Estimated by a model fitted to DFT

ML-HSE06 gives Lu on Al's site next to O on Al's site in α-Al2O3 [R-3c] a binding energy (positive if they attract) (Lu_Al(0) + O_Al(+1) → Lu_Al–O_Al(+1)) of 0.82 eV.
surrogate HSE06 predicts that a native carbon interstitial adjacent to nickel in an interstitial position in carbon (C) [Fd-3m] (remark: shallow levels aren't counted) has a transition level above valence band (-1/-2) of 5.19 eV.
ML-estimated HSE06 gives a silicon dopant on an aluminum site adjacent to carbon in an interstitial position in wurtzite aluminum nitride a binding energy (positive if they attract) (Si_Al(+1) + C_i(+1) → Si_Al–C_i(+2)) of -0.34 eV.
surrogate HSE06 gives a magnesium dopant on a carbon site adjacent to chlorine in an interstitial position in beta-silicon carbide (remark: shallow levels aren't counted) a transition level above valence band (+2/+1) of 0.51 eV.
ML-predicted HSE06 gives an aluminum dopant on a hafnium site adjacent to a calcium dopant on a hafnium site in ordered Hf0.5Zr0.5O2 [Pc] (atomically ordered alloy) (remark: shallow levels aren't counted) a transition level below conduction band (-1/-3) of 3.83 eV.
ML-predicted HSE06 predicts that a sulfur dopant on an oxygen site adjacent to hydrogen in an interstitial position in ferroelectric orthorhombic hafnium oxide has a binding energy (positive if they attract) (S_O(+2) + H_i(+1) → S_O–H_i(+3)) of -0.02 eV.
surrogate HSE06 predicts that Ba on Ga's site next to Zn on In's site in InGaZnO4 [P2/m] (an ordered alloy) has a binding energy (positive if they attract) (Ba_Ga(+1) + Zn_In(0) → Ba_Ga–Zn_In(+1)) of 0.72 eV.
estimated HSE06 gives a chlorine dopant on an oxygen site adjacent to a sodium dopant on a zirconium site in monoclinic zirconia [P2_1/c] a binding energy (positive if they attract) (Cl_O(+1) + Na_Zr(+1) → Cl_O–Na_Zr(+2)) of 1.48 eV.
ML-estimated HSE06 predicts that palladium on a lattice site adjacent to chromium in an interstitial position in diamond cubic silicon [Fd-3m] has a binding energy (positive if they attract) (Pd_Si(-1) + Cr_i(+1) → Pd_Si–Cr_i(0)) of 1.36 eV.
estimated HSE06 predicts that a magnesium dopant on a gallium site adjacent to vanadium in an interstitial position in monoclinic gallium oxide (remark: shallow levels aren't counted) has a transition level below conduction band (+1/0) of 0.56 eV.
ML-predicted HSE06 predicts that a molybdenum dopant on a gallium site adjacent to nickel in an interstitial position in hexagonal gallium nitride has a binding energy (positive if they attract) (between neutral defects) of 0.61 eV.
ML-predicted HSE06 predicts that W on B's site next to a vacancy of N in BN [F-43m] has a binding energy (positive if they attract) (W_B(+3) + v_N(+1) → W_B–v_N(+4)) of -0.24 eV.
ML-predicted r2SCAN gives germanium-vacancy-assisted migration of germanium-site gold in germanium (Ge) [Fd-3m] (diamond-cubic, singly positive) a migration barrier of 0.91 eV.
estimated HSE06 predicts that Al on Ga's site next to Re on Ga's site in zinc-blende GaAs [F-43m] has a binding energy (positive if they attract) (Al_Ga(0) + Re_Ga(0) → Al_Ga–Re_Ga(0)) of 0.05 eV.
surrogate HSE06 predicts that interstitial Li next to interstitial Na in α-quartz SiO2 [P3221] (remark: shallow levels aren't counted) has a transition level above valence band (+2/0) of 5.12 eV.
surrogate HSE06 predicts that hafnium hopping between interstitial positions in gallium phosphide (GaP) [F-43m] (zinc-blende, doubly positive) has a migration barrier of 1.79 eV.
ML-predicted r2SCAN gives selenium-vacancy-assisted migration of selenium-site tellurium in zinc selenide (ZnSe) [F-43m] (zinc-blende, doubly positive) a migration barrier of 1.86 eV.